Predictions of a model fitted to DFT for materials that may not exist.

With ML-r2SCAN+rVV10, we obtain for triclinic BaSO4 (space group P-1) a phonon free energy Fph(298 K) of 48 meV/atom.
With ML-r2SCAN+rVV10, we obtain for Tl3WI2BrCl2 (space group P-1) a phonon free energy Fph(298 K) of -81 meV/atom.